Compound & Symmetry & Theory & Result \\
\hline
Ca$_4$O$_{25}$Sc$_2$SnTi$_8$ & #2 & ML-HSE06 & ion-clamped dielectric constant 4.26 \\
CsLuSe$_2$ & #62 & ML-r2SCAN & electronic part of the relative permittivity at the r²SCAN level 4.99 \\
MoO$_4$Sn & #52 & ML-r2SCAN & electronic part of the relative permittivity at the r²SCAN level 7.05 \\
Gd$_2$Mo$_2$O$_7$Y & #12 & ML-HSE06, on the structure from r²SCAN & high-frequency dielectric constant (HSE06) 5.42 \\
H$_2$HfO$_6$P$_2$ & #164 & ML-r2SCAN & ion-clamped dielectric constant 2.80 \\
C$_2$O$_6$Ti & #14 & ML-r2SCAN & electronic part of the relative permittivity at the r²SCAN level 3.94 \\
O$_4$SeSiSm$_2$ & #57 & ML-HSE06 & ion-clamped dielectric constant 4.61 \\
S$_3$SeZn$_4$ & #160 & ML-r2SCAN & electronic part of the relative permittivity at the r²SCAN level 5.64 \\
B$_4$MoSSe$_{11}$W$_3$ & #5 & ML-HSE06 & ion-clamped dielectric constant 9.7 \\
C4H9O3ReS & P212121 & ML-r²SCAN0 & ion-clamped dielectric constant 2.81 \\
Pr2W3O12 & Pbcn & ML-HSE06, on the structure from r²SCAN+U & ion-clamped dielectric constant 2.62 \\
F$_6$Rb$_2$Re & #164 & ML-r²SCAN and HSE06 & ion-clamped dielectric constant 2.21 \\
Sb2O(SO4)2 & P41212 & ML-r2SCAN & ion-clamped dielectric constant 3.33 \\
O$_7$SeTeZn$_2$ & #4 & ML-HSE06 & ion-clamped dielectric constant 3.30 \\
Ba2Te3Mo4O20 & P-62c & ML-r2SCAN & ion-clamped dielectric constant 4.23 \\
Ba7Te8PbO24 & R3m & ML-r2SCAN & electronic part of the relative permittivity at the r²SCAN level 4.27 \\
CsRbS$_4$W & #11 & ML-r2SCAN & ion-clamped dielectric constant 3.76 \\
B$_3$GeK & #63 & ML-r2SCAN & ion-clamped dielectric constant 7.14 \\
FeOSeSr & #36 & ML-r²SCAN and HSE06 & ion-clamped dielectric constant 4.79 \\
N$_3$NpSr$_2$ & #36 & ML-r2SCAN & ion-clamped dielectric constant 6.48 \\
MgO$_6$Sr$_3$Zn & #15 & ML-r²SCAN+U and HSE06 & ion-clamped dielectric constant 3.62 \\
KNdO$_4$Si & #4 & ML-HSE06 & ion-clamped dielectric constant 2.94 \\
As$_2$Nb$_2$O$_{11}$Sr & #166 & ML-HSE06 & ion-clamped dielectric constant 3.71 \\
Ag2HfF6 & P42/mnm & ML-HSE06 & ion-clamped dielectric constant 2.29 \\
BiLuMoO$_6$ & #4 & ML-HSE06 & ion-clamped dielectric constant 4.53 \\
InRe$_2$S$_4$ & #88 & ML-r²SCAN and PBEsol+U & ion-clamped dielectric constant 13.3 \\
BaFMgO$_4$P & #15 & ML-r2SCAN & ion-clamped dielectric constant 2.70 \\
GaN$_2$Sc & #166 & ML-r²SCANh & ion-clamped dielectric constant 7.41 \\
AgBO$_2$ & #9 & ML-HSE06 & ion-clamped dielectric constant 3.08 \\
Hf$_8$O$_{15}$ & #44 & ML-PBE0 & ion-clamped dielectric constant 4.71 \\
HgIn$_2$MgSe$_4$SnTe$_2$ & #2 & ML-r2SCAN & electronic part of the relative permittivity at the r²SCAN level 9.0 \\
Nb$_{10}$O$_7$Ti & #136 & ML-PBEsol+U & ion-clamped dielectric constant 15.2 \\